Estimated by a model fitted to DFT

1. HfO2 (Pca21), extra, interstitial H atom paired with an extra, interstitial N atom: ML-HSE06 binding energy (positive if they attract) (H_i(+1) + N_i(+3) → H_i–N_i(+4)) -0.1 eV
2. C (Fd-3m), complex of tin in place of one carbon atom and an oxygen atom at an interstitial site: estimated HSE06 complex binding energy with E_F at mid-gap 0.55 eV
3. zinc-blende BAs, complex of the Ta-on-B substitution and one O atom in an interstitial position at nearest-neighbour separation: surrogate HSE06 pair binding energy for a Fermi level at the valence band's top 0.47 eV
4. cubic BN, Mg_B-Sc_B complex: ML-estimated HSE06 defect-pair binding energy for Mg_B(-1) + Sc_B(0) → Mg_B–Sc_B(-1) -0.11 eV
5. β-SiC, Bi on Si's site next to F on C's site: ML-estimated HSE06 binding energy (positive if they attract) (Bi_Si(+1) + F_C(+1) + 2 e⁻ → Bi_Si–F_C(0)) 1.6 eV
6. hafnon (HfSiO4), 1NN complex of W occupying one Hf site with one Ti atom in place of a host Si atom: ML-HSE06 pair binding energy for a Fermi level at mid-gap 0.32 eV
7. wurtzite ZnO (P63mc), Cu on Zn's site next to Sb on Zn's site: estimated HSE06 association energy for Cu_Zn(0) + Sb_Zn(+1) → Cu_Zn–Sb_Zn(+1) 0.4 eV
8. bulk 2H-WS2, Si at a site normally held by S next to Be on the W sublattice: estimated HSE06 stabilization energy of the pair in Be_W(-2) + Si_S(0) → Be_W–Si_S(-2) 0.56 eV
9. wurtzite AlN, Ca occupying one Al site directly beside Si on the N sublattice: ML-estimated HSE06 fixed-charge binding energy (q = -2) -0.67 eV
10. wurtzite GaN (P63mc), nearest-neighbour configuration of one In atom in place of a host Ga atom and the Ga monovacancy: ML-HSE06 stabilization energy of the pair in In_Ga(0) + v_Ga(-2) → In_Ga–v_Ga(-2) 0.12 eV
11. rutile TiO2 (P42/mnm), Mg on the Ti site next to Sn at a Ti site: estimated HSE06 complex binding energy for total charge -2 -0.06 eV
12. beta-Si3N4 (P63/m), Li on Si's site next to interstitial O: estimated HSE06 pair binding energy at total charge -3 1.02 eV
13. zinc-blende ZnSe (F-43m), substitutional Re on the Zn site next to the Cl-on-Se substitution: ML-predicted HSE06 neutral complex dissociation energy 0.97 eV
14. zinc-blende GaP, Zn at a Ga site next to Zn in place of one Ga atom: surrogate HSE06 binding energy, neutral complex from neutral partners 0.04 eV
15. fluorite CaF2, nearest-neighbour configuration of Ga at a site normally held by F and the F interstitial: ML-predicted HSE06 binding energy, neutral complex from neutral partners 4.68 eV
16. zinc-blende InP (F-43m), extra, interstitial fluorine atom beside magnesium substituting for indium: ML-predicted HSE06 neutral binding energy 1.22 eV